a film of hexagonal WC (112̄0) on cubic PtSn₂ (111) was studied in ML-r2SCAN+rVV10 (remark: this method failed a lab check), where its work of separation equals 2.21 J/m². Within ML-r2SCAN+rVV10, a film of cubic Li₂Se (110) on face-centered cubic Al (100), lattice match 4 (remark: this method failed a lab check) is found to have a work of separation of 0.68 J/m². Pnma Ni3B(010) on Fm-3m Au(100) was studied in ML-r2SCAN+rVV10 (remark: this method failed a lab check), where its work of separation equals 3.61 J/m². Within ML-r2SCAN+rVV10, a film of cubic ScAl₃ (111) on monoclinic AlWO₄ (201̄) (remark: this method failed a lab check) is found to have a work of separation of 1.58 J/m². Within ML-r2SCAN+rVV10, P4/ncc Sr3SiO5(101) on P42/mnm MgF2(100) (remark: this method failed a lab check) is found to have a work of separation of 1.27 J/m². a film of orthorhombic Sb₂S₃ (101) on wurtzite-stannite Cu₂HgSiS₄ (110) was studied in ML-r2SCAN+rVV10 (remark: this method failed a lab check), where its work of separation equals 0.34 J/m². Within ML-r2SCAN+rVV10, a film of hexagonal YCu₅ (101̄0) on tetragonal Cu₂CdGeSe₄ (001) (remark: this method failed a lab check) is found to have a work of separation of 2.06 J/m². Within ML-r2SCAN+rVV10, a film of orthorhombic SrSn (001) on hexagonal NbAu₂ (112̄0) (remark: this method failed a lab check) is found to have a work of separation of 2.14 J/m². a film of cubic GaSb (110) on simple cubic Po (110) was studied in ML-r2SCAN+rVV10 (remark: this method failed a lab check), where its work of separation equals 0.78 J/m². Within ML-r2SCAN+rVV10, a film of cubic Ir (100) on orthorhombic IrSi (101) (remark: this method failed a lab check) is found to have a work of separation of 4.90 J/m². Within ML-r2SCAN+rVV10, a film of bct In (110) on half-Heusler YNiSb (110) (remark: this method failed a lab check) is found to have a work of separation of 1.60 J/m². a film of hexagonal Zn (0001) on orthorhombic Sr₂PdO₃ (101) was studied in ML-r2SCAN+rVV10 (remark: this method failed a lab check), where its work of separation equals 0.96 J/m². Within ML-r2SCAN+rVV10, a film of B32 LiGa (111) on hexagonal CaP (101̄0) (remark: this method failed a lab check) is found to have a work of separation of 1.23 J/m². Within ML-r2SCAN+rVV10, a film of face-centered cubic Al (100) on monoclinic CaTiSiO₅ (100) (remark: this method failed a lab check) is found to have a work of separation of 0.85 J/m². Within ML-r2SCAN+rVV10, I-4 Zr3Te(110) on P63/mmc MoS2(0001) (remark: this method failed a lab check) is found to have a work of separation of 2.13 J/m². a film of tetragonal Hf₂Si (211) on rhombohedral Ba₃Nb₂O₈ (0001) was studied in ML-r2SCAN+rVV10 (remark: this method failed a lab check), where its work of separation equals 1.05 J/m². Within ML-r2SCAN+rVV10, a film of tetragonal MoSi₂ (101) on tetragonal CdZnTe₂ (100) [zincblende (110)] (remark: this method failed a lab check) is found to have a work of separation of 1.07 J/m². a film of monoclinic BiO₂ (001) on orthorhombic Te₂SO₇ (010) was studied in ML-r2SCAN+rVV10 (remark: this method failed a lab check), where its work of separation equals 0.23 J/m². Within ML-r2SCAN+rVV10, a film of tetragonal Ti₄O₅ (001) on face-centered cubic Pt (111) (remark: this method failed a lab check) is found to have a work of separation of 3.52 J/m². Within ML-r2SCAN+rVV10, R3m BaTiO3(11-20) on P-3m1 CaMg2N2(0001) (remark: this method failed a lab check) is found to have a work of separation of 0.84 J/m². Within ML-r2SCAN+rVV10, a film of trigonal NiTe₂ (0001) on cubic SiGe (110) (remark: this method failed a lab check) is found to have a work of separation of 1.02 J/m². a film of hexagonal AlB₂ (0001) on rhombohedral Bi₂Te₂Se (0001) was studied in ML-r2SCAN+rVV10 (remark: this method failed a lab check), where its work of separation equals 0.39 J/m². Within ML-r2SCAN+rVV10, a film of monoclinic Pt₆Si₅ (001) on hexagonal AlN (101̄0) (remark: this method failed a lab check) is found to have a work of separation of 2.67 J/m². Within ML-r2SCAN+rVV10, a film of cubic Xe (111) on cubic CsF (100) (remark: this method failed a lab check) is found to have a work of separation of 0.12 J/m². F-43m ZnS(110) on Fm-3m KCl(100) was studied in ML-r2SCAN+rVV10 (remark: this method failed a lab check), where its work of separation equals 0.23 J/m². Im-3 IrSb3(110) on R-3m RbSmSe2(10-14) was studied in ML-r2SCAN+rVV10 (remark: this method failed a lab check), where its work of separation equals 0.71 J/m². a film of rhombohedral YOF (0001) on hexagonal MoTe₂ (0001) was studied in ML-r2SCAN+rVV10 (remark: this method failed a lab check), where its work of separation equals 0.27 J/m². a film of cubic ErNiSb (110) on cubic KBr (110) was studied in ML-r2SCAN+rVV10 (remark: this method failed a lab check), where its work of separation equals 0.69 J/m². R-3m KLaO2(10-14) on C2/m SrBi2O4(100) was studied in ML-r2SCAN+rVV10 (remark: this method failed a lab check), where its work of separation equals 0.38 J/m². a film of tetragonal HfH₂ (112) on tetragonal SrS₂ (112) was studied in ML-r2SCAN+rVV10 (remark: this method failed a lab check), where its work of separation equals 2.12 J/m². Within ML-r2SCAN+rVV10, Fm-3m K2S(111) on R-3c GaBO3(10-11) (remark: this method failed a lab check) is found to have a work of separation of 0.67 J/m². a film of face-centered cubic Pd (111) on trigonal BaMg₂P₂ (0001) was studied in ML-r2SCAN+rVV10 (remark: this method failed a lab check), where its work of separation equals 2.25 J/m².